Compound & Space group & System & Method & IP [eV] \\
\hline
ZnIn3AsTe4 & P1 & (011) surface & ML-r²SCAN+rVV10 & 5.43 \\
Fr₆Sc₄OF₁₆(102̄) surface & #4 & - & ML-r²SCAN & 4.99 \\
BaCa₆P₄O₁₇(0001) surface & #147 & - & ML-r²SCAN & 5.46 \\
CaPdO3 & P21/m & (10-1) surface & ML-r²SCAN & 4.96 \\
CdAl₂SiN₄(100) surface & #62 & - & ML-r²SCAN+rVV10 & 5.16 \\
K₂Zn₂(SO₄)₃ langbeinite(211) surface & - & - & ML-r²SCAN+rVV10 & 6.67 \\
SrSi(AsO₄)₂(310) surface & #12 & - & ML-r²SCAN & 7.83 \\
BBrF₂(0001) surface & #166 & - & ML-r²SCAN & 7.91 \\
K₂BiSbSe₄(011̄8) surface & #166 & - & ML-r²SCAN+rVV10 & 4.41 \\
LiAlSe2 & Pna21 & (110) surface & ML-r²SCAN & 6.06 \\
RbRuUO₆(101) surface & #74 & - & ML-r²SCAN & 4.71 \\
LiNiTaO₄(110) surface & #95 & - & ML-r²SCAN & 5.57 \\
MgY₂I₈(110) surface & #12 & - & ML-r²SCAN+rVV10 & 6.67 \\
ZnCd₂Se₃(100) surface & #36 & - & ML-r²SCAN+rVV10 & 6.08 \\
GaHfF₇(010) surface & #4 & - & ML-r²SCAN & 10.27 \\
Sr₂Ga₂Te₅(001) surface & #61 & - & ML-r²SCAN+rVV10 & 4.91 \\
Cu4HfS4 & I-42m & (101) surface & ML-r²SCAN+rVV10 & 5.22 \\
ThO2 & P42/n & (001) surface & ML-r²SCAN & 6.06 \\
Y₃InBi₂Te₅O₁₉(100) surface & #2 & - & ML-r²SCAN & 5.85 \\
cesium monoantimonide(100) surface & #14 & - & ML-r²SCAN+rVV10 & 2.17 \\
Bi₂O₃(SeO₄) & #1 & (11̄1)-oriented surface & ML-r²SCAN & 6.94 \\
Be2Ce2As3P & C2 & (20-1) surface & ML-r²SCAN+rVV10 & 4.52 \\
CaInF₅(102̄) surface & #15 & - & ML-r²SCAN & 8.72 \\
Rb₂LiTlBr₆(111) surface & #225 & - & ML-r²SCAN & 6.41 \\
As₆H₉C₆BrO(010) surface & #9 & - & ML-r²SCAN & 5.26 \\
tetracyanoethylene(102̄) surface & #136 & - & ML-r²SCAN & 8.77 \\
ferric arsenate(102) surface & #61 & - & ML-r²SCAN+U & 7.87 \\
MgCu3P8Si2Br16 & P-3m1 & (0001) surface & ML-r²SCAN+rVV10 & 6.10 \\
K6Si2OSe6 & P21/c & (010) surface & ML-r²SCAN & 3.81 \\
CaTiV(PO4)3 & R3c & (11-20) surface & ML-r²SCAN+U+rVV10 & 6.80 \\
Ba₂CaAlH₄Cl₅(101) surface & #60 & - & ML-r²SCAN & 6.24 \\
ScIn₅GaN₇(010) surface & #13 & - & ML-r²SCAN & 4.86 \\